Estimated by a model fitted to DFT

α-Al2O3, Hf_Al-Li_Al pair by estimated HSE06 (remark: shallow levels aren't counted) → ε(0/-1) referenced to the valence band edge 1.08 eV
4H-SiC, O on Si's site next to interstitial Cu by ML-predicted HSE06 → binding energy at E_F = mid-gap 1.5 eV
wurtzite GaN, Cl_i interstitial beside substitutional Si on the Ga sublattice by estimated HSE06 → fixed-charge binding energy for Si_Ga(+1) + Cl_i(+1) → Si_Ga–Cl_i(+2) -0.36 eV
Si in Fd-3m, vacancy-mediated Cr diffusion, diamond-cubic, on Si's site, paired with a vacancy of Si, charge +1 by ML-estimated HSE06 → kinetic barrier to long-range diffusion 1.57 eV
hexagonal La2O3 in P-3m1, F substituting for O adjacent to C occupying one La site by ML-estimated HSE06 → fixed-charge binding energy for C_La(-5) + F_O(-1) → C_La–F_O(-6) 1.08 eV
monoclinic HfO2, aluminum replacing a hafnium atom next to interstitial iron by ML-HSE06 → binding energy of the complex formed via Al_Hf(-1) + Fe_i(0) → Al_Hf–Fe_i(-1) 0.66 eV
bulk hexagonal BN, C replacing a N atom next to Sc replacing a B atom by ML-estimated HSE06 → binding energy (positive if they attract) (between neutral defects) 0.22 eV
β-Ga2O3, extra, interstitial N atom beside substitutional N on the O sublattice by surrogate HSE06 → neutral binding energy 1.61 eV
CdTe, -1 state of vacancy-assisted B on Cd sites (with V_Cd), zinc-blende by surrogate HSE06 → diffusion barrier 2.18 eV
germanium, Ta substituting for Ge and a single Mo atom replacing Ge side by side by ML-predicted HSE06 (remark: shallow levels aren't counted) → energy of the +2/+1 transition above the valence band top 0.03 eV
α-quartz SiO2 in P3221, As_Si substitution paired with Re on the Si site by ML-estimated HSE06 (remark: shallow levels aren't counted) → transition level below conduction band (+3/+2) 7.1 eV
HfZrO4 in Pc, In on the Hf site next to interstitial K, an ordered alloy by ML-predicted HSE06 → charge-neutral pair binding energy 5.16 eV
monoclinic ZrO2, one N atom in place of a host O atom as a nearest neighbour of Be on the Zr sublattice by ML-predicted HSE06 (remark: shallow levels aren't counted) → +1/0 transition level relative to the CBM (downward) 2.59 eV
ZnSe in F-43m, S migration by the vacancy mechanism, zinc-blende, on Se's site, paired with a vacancy of Se, charge 0 by ML-predicted r2SCAN → hopping barrier for long-range diffusion 2.25 eV